Estimates, from a fitted model

For each compound: ML-estimated elastic stiffness constant C44 [GPa]; ML-estimated formation enthalpy [eV/atom]; ML-estimated Debye characteristic temperature [K]; ML-estimated hardness [GPa]; ML-estimated shear modulus [GPa]
Bi<sub>0.8</sub>Mg<sub>0.2</sub> 10.0 -0.11 110 0.74 11.6
VGeNi<sub>2</sub> 101 -0.33 270 4.24 43.6
B<sub>0.1</sub>O<sub>0.9</sub> 4.68 -0.28 270 1.97 8.4
Rb<sub>3</sub>C<sub>2</sub>F<sub>5</sub> 7.0 -2.22 200 0.93 8.2
Hf1.03La0.4Mn1.6 [P-3m1] 54 -0.17 270 6.4 51
La<sub>1.7</sub>Gd<sub>0.3</sub>O<sub>3</sub> 52 -3.77 370 6.2 51
B<sub>3</sub>Sb<sub>3.3</sub>Te<sub>3.7</sub> 24.2 0.05 220 3.68 24.2
Y<sub>2</sub>Mn<sub>2</sub>S<sub>7</sub> [Fd-3m, cubic] 34.6 -1.50 320 3.39 30.8
Ni<sub>0.71</sub>Rh<sub>0.29</sub> 121 -0.01 430 1.36 87
Ho2Zr2O7 92 -3.84 520 12.6 92
Zr<sub>2.4</sub>Hf<sub>3.6</sub>O 57 -0.93 240 4.89 59
SiTe1.84S0.16 15.4 -0.20 150 1.69 8.9
Os<sub>0.14</sub>Pt<sub>0.86</sub> 97 0.06 250 1.41 80
CdS<sub>0.95</sub>Se<sub>0.05</sub> 15.1 -0.78 210 1.15 17.7
Na<sub>0.94</sub>K<sub>0.06</sub>EuCl<sub>4</sub> [I4<sub>1</sub>/a, tetragonal] 9.8 -2.34 190 0.95 9.7
Cs3PRu2Se7 8.7 -0.77 130 1.47 8.2
TbNi6In6 48.6 -0.33 310 5.9 53
SrLiF<sub>3</sub> 50 -3.83 470 1.51 47.1
SrLi4 6.6 -0.01 220 0.231 4.28
F<sub>2</sub> 1.66 -0.22 160 0.52 3.52
ZnNCl<sub>2</sub> 5.9 -0.84 180 0.93 7.0
Gd<sub>2</sub>Na<sub>2</sub>Ge<sub>3</sub>O<sub>10</sub> 40.0 -2.58 400 6.1 41.3
ScSi<sub>3</sub> 73 -0.39 590 6.3 70
LaSi<sub>9</sub>N<sub>13</sub> 98 -1.30 790 22.1 109
TlAs<sub>3</sub>F<sub>18</sub> 6.8 -2.12 180 1.26 7.2
HoNi2I2C 13.4 -0.61 190 3.05 20.0
Ti(WO4)2 28.7 -2.46 340 5.2 33.2
Al<sub>0.792</sub>Sn<sub>0.008</sub>Co<sub>6.32</sub>W<sub>0.88</sub> 159 -0.09 450 4.91 101
Al<sub>0.7</sub>Ni<sub>0.3</sub> 66 -0.46 550 8.2 72
Sr<sub>2</sub>SnS<sub>3</sub> 29.7 -1.75 260 2.26 27.9
Ag<sub>4</sub>Os<sub>3</sub>Se<sub>8</sub> 17.0 -0.19 170 1.78 22.7
CeIn<sub>2</sub> 35.6 -0.57 210 2.06 31.9